Learned estimates of DFT results for materials that may not exist (not first-principles results).

Calculations on LiAc2HO3 (Immm) with ML-r²SCAN (remark: without LO-TO splitting) yield a top zone-centre optical mode of 1202 cm^-1.
Calculations on NiAsO3 (P-1) with ML-r2SCAN+U (remark: without LO-TO splitting) yield a top zone-centre optical mode of 851 cm^-1.
Calculations on Be7Ga3Te4As5 (R3) with ML-r2SCAN+rVV10 (remark: without LO-TO splitting) yield a top zone-centre optical mode of 552 cm^-1.
Calculations on Sn3Au3SbSi2O14 (P321) with ML-r²SCAN (remark: without LO-TO splitting) yield a top zone-centre optical mode of 998 cm^-1.
With ML-r²SCAN, we obtain for CaH2P4O12 (P21/c) (remark: without LO-TO splitting) a top zone-centre optical mode of 2991 cm^-1.
With ML-r²SCAN, we obtain for VAs2P3O15 (P21/c) (remark: without LO-TO splitting) a top zone-centre optical mode of 1243 cm^-1.
Calculations on YNbO2(SeO3)2 (Cmce) with ML-r²SCAN (remark: without LO-TO splitting) yield a top zone-centre optical mode of 946 cm^-1.
Calculations on GaRhO3 (P21/m) with ML-HSE06 (remark: without LO-TO splitting) yield a top zone-centre optical mode of 741 cm^-1.
With ML-r2SCAN+rVV10, we obtain for K2TlPdBr6 (P-1) (remark: without LO-TO splitting) a top zone-centre optical mode of 222 cm^-1.
With ML-r²SCAN, we obtain for SrCaV2O7 (Pnma) (remark: without LO-TO splitting) a top zone-centre optical mode of 988 cm^-1.
With ML-r²SCAN, we obtain for InTiSbO6 (P312) (remark: without LO-TO splitting) a top zone-centre optical mode of 716 cm^-1.
Calculations on CoMoPoO6 (R-3m) with ML-r2SCAN+U+rVV10 (remark: without LO-TO splitting) yield a top zone-centre optical mode of 831 cm^-1.
With ML-r²SCAN, we obtain for MgFeON (Pm) (remark: without LO-TO splitting) a top zone-centre optical mode of 703 cm^-1.
Calculations on Na3Ir(NO2)6 (P21) with ML-r²SCAN (remark: without LO-TO splitting) yield a top zone-centre optical mode of 1563 cm^-1.
With ML-r²SCAN, we obtain for Ho12AlIr2O25 (R-3) (remark: without LO-TO splitting) a top zone-centre optical mode of 735 cm^-1.
With ML-r2SCAN+U+rVV10, we obtain for Cs3Na2Cr4Cl17 (C2/c) (remark: without LO-TO splitting) a top zone-centre optical mode of 379 cm^-1.
With ML-r2SCAN+U, we obtain for Cs2UIBr5 (I4mm) (remark: without LO-TO splitting) a top zone-centre optical mode of 209 cm^-1.
Calculations on SmAlGa2Ru2 (P-1) with ML-r²SCAN (remark: without LO-TO splitting) yield a top zone-centre optical mode of 360 cm^-1.
Calculations on Sc2Mg3Fe2 (C2/m) with ML-r²SCAN (remark: without LO-TO splitting) yield a top zone-centre optical mode of 308 cm^-1.
With ML-r²SCAN, we obtain for NaAl3Ag3AuO7 (P21) (remark: without LO-TO splitting) a top zone-centre optical mode of 825 cm^-1.
Calculations on Cr2Ti3Nb(PO4)6 (P1) with ML-r2SCAN+U (remark: without LO-TO splitting) yield a top zone-centre optical mode of 1221 cm^-1.
Calculations on Cs4SrCl6 (R-3c) with ML-r2SCAN+rVV10 (remark: without LO-TO splitting) yield a top zone-centre optical mode of 208 cm^-1.
With ML-r2SCAN+U, we obtain for ureyite (NaCrSi2O6) (remark: without LO-TO splitting) a top zone-centre optical mode of 1088 cm^-1.
With ML-r²SCAN, we obtain for HfW2O6 (Pnnm) (remark: without LO-TO splitting) a top zone-centre optical mode of 797 cm^-1.
With ML-HSEsol, we obtain for Ga3InP4 (Pmn21) (remark: without LO-TO splitting) a top zone-centre optical mode of 391 cm^-1.
With ML-r²SCAN, we obtain for YTa3Ti2O13 (P-421m) (remark: without LO-TO splitting) a top zone-centre optical mode of 895 cm^-1.
Calculations on Sm2O3 (P-3m1) with ML-r²SCAN (remark: without LO-TO splitting) yield a top zone-centre optical mode of 488 cm^-1.
Calculations on Ag3PS3 (C2/c) with ML-r²SCAN (remark: without LO-TO splitting) yield a top zone-centre optical mode of 530 cm^-1.
With ML-r²SCAN, we obtain for YSc2ZnC (P4/mmm) (remark: without LO-TO splitting) a top zone-centre optical mode of 459 cm^-1.
Calculations on La2CoHfO6 (P21/c) with ML-r²SCAN (remark: without LO-TO splitting) yield a top zone-centre optical mode of 678 cm^-1.
With ML-r2SCAN+rVV10, we obtain for Zn4Re2Mo2S11 (P-1) (remark: without LO-TO splitting) a top zone-centre optical mode of 453 cm^-1.
With ML-r²SCAN, we obtain for Fe3Al10 (P63/mmc) (remark: without LO-TO splitting) a top zone-centre optical mode of 455 cm^-1.